Q: What does ML-r2SCAN give for the (100) surface of Li2MgTiO4 [I-4]?
A: The VBM depth below vacuum is 6.38 eV.

Task: estimate the ML-r2SCAN+rVV10 result for MgTlAlGeAs4(100) surface [#82].
Answer: VBM depth below vacuum 5.16 eV

Q: What does ML-r2SCAN give for RbLu3O5(101) surface [#62]?
A: The VBM depth below vacuum is 3.98 eV.

Task: estimate the ML-r2SCAN result for Cd2TeO4(001) surface [#44].
Answer: VBM depth below vacuum 5.66 eV

Q: What does ML-r2SCAN+U give for the (11-23) surface of HfNi6GeO11 [R3]?
A: The VBM depth below vacuum is 5.80 eV.

Task: estimate the ML-r2SCAN result for K2ZnIn2S5(011) surface [#20].
Answer: VBM depth below vacuum 5.47 eV

Q: What does ML-r2SCAN give for KLuO3(0001) surface [#163]?
A: The VBM depth below vacuum is 2.70 eV.

Q: What does ML-r2SCAN+rVV10 give for BaSrWO5(111) surface [#61]?
A: The VBM depth below vacuum is 5.28 eV.

Task: estimate the ML-r2SCAN result for BaCa3O4(100) surface [#139].
Answer: VBM depth below vacuum 3.53 eV

Task: estimate the ML-r2SCAN result for the (110) surface of Sc2NF3 [Ibam].
Answer: VBM depth below vacuum 5.51 eV

Task: estimate the ML-r2SCAN result for AgScCl4(100) surface [#65].
Answer: VBM depth below vacuum 6.59 eV

Q: What does ML-r2SCAN give for the (510) surface of Ni2Ta8O15 [C2/c]?
A: The VBM depth below vacuum is 4.14 eV.